{"compound": "La3Sc6TaFe2C3", "space_group": "P2/m", "method": "ML-DFT-r2SCAN", "average linear thermal expansion coefficient at 300 K [ppm/°C]": 7.9}
{"compound": "KSr2TaO5", "space_group": "Immm", "system": "(121) surface", "method": "ML-DFT-r2SCAN", "surface energy per unit area [J m⁻²]": 0.81}
{"compound": "C13H10N2O3", "space_group": "P-1", "method": "ML-DFT-HSE06", "remark": "without LO-TO splitting", "highest phonon wavenumber at q = 0 (without LO–TO splitting) [1/cm]": 3225}
{"compound": "Ga5Sr3N8", "space_group": "R-3m", "method": "ML-DFT-r2SCAN", "intrinsic resistivity at 300 K [μΩ-cm]": 108}
{"compound": "amorphous Cu73Sr27 oxide", "method": "ML-r2SCAN+rVV10", "remark": "a learned potential made the glass", "Young's modulus (Y) [GPa]": 61}
{"compound": "Cu3As", "space_group": "P63/mmc", "system": "Cu and As on each other's sites, charge: 0", "method": "ML-DFT-r2SCAN", "formation energy of a pair of neighbouring anti-site defects [eV]": 1.17}
{"compound": "ScTi2Zn2", "space_group": "C2/m", "method": "ML-DFT-r2SCAN", "estimated band-gap energy [eV]": 0.00}
{"compound": "Ag2MgSe2", "space_group": "C2/m", "method": "ML-DFT-r2SCAN", "optical dielectric constant calculated with r2SCAN": 7.70}